Compound & Symmetry & Functional & Result \\
\hline
monoclinic GaSSbSi & P21 & ML-r2SCAN+rVV10 & electron effective mass mn* (density of states) 0.69 m_e \\
rhombohedral AgSe6Zr3 & R-3 & ML-r²SCAN & luminous transmittance T_lum for a 10 nm thin film 41.1 % \\